{"formula": "LaNpTlO6", "sg": "Cm", "xc": "ML-DFT-r2SCAN", "bulk modulus [GPa]": 101}
{"formula": "lisiguangite (BiCuPtS3)", "xc": "ML-DFT-r2SCAN", "bulk modulus [GPa]": 64}
{"formula": "Mg4Cd2Pb3", "sg": "Immm", "xc": "ML-DFT-r2SCAN", "bulk modulus [GPa]": 42.7}
{"formula": "AlV6CuTc2Mo", "sg": "R3m", "xc": "ML-DFT-r2SCAN", "bulk modulus [GPa]": 216}
{"formula": "Mg2RuC2", "sg": "P-3m1", "xc": "ML-DFT-r2SCAN", "bulk modulus [GPa]": 125}
{"formula": "CuCdSi3As5", "sg": "Pna2_1", "xc": "ML-r2SCAN+rVV10", "bulk modulus [GPa]": 78}
{"formula": "TiCrCuMo", "sg": "F-43m", "xc": "ML-DFT-PBEsol", "bulk modulus [GPa]": 196}
{"formula": "YNb26C27", "sg": "Fm-3m", "xc": "ML-DFT-r2SCAN", "bulk modulus [GPa]": 305}
{"formula": "Mg2Al2Ag2Te3Se3", "sg": "P21/m", "xc": "ML-r2SCAN+rVV10", "bulk modulus [GPa]": 39.7}
{"formula": "Lu2BeO4", "sg": "P2_1/c", "xc": "ML-DFT-r2SCAN", "bulk modulus [GPa]": 167}
{"formula": "BeIn2S4", "sg": "C2", "xc": "ML-DFT-r2SCAN", "bulk modulus [GPa]": 45.1}
{"formula": "LiBiSO", "sg": "Pba2", "xc": "ML-r2SCAN+rVV10", "bulk modulus [GPa]": 54}
{"formula": "CoTiN2", "sg": "I-42d", "xc": "ML-DFT-r2SCAN", "bulk modulus [GPa]": 171}
{"formula": "Hf3ScRh2", "sg": "P4/mmm", "xc": "ML-DFT-r2SCAN", "bulk modulus [GPa]": 132}
{"formula": "Hf4Fe3Ir7Ru6", "sg": "P3m1", "xc": "ML-DFT-r2SCAN", "bulk modulus [GPa]": 261}
{"formula": "Sr2MnTiO6", "sg": "Fm-3m", "xc": "ML-r2SCAN+U", "bulk modulus [GPa]": 193}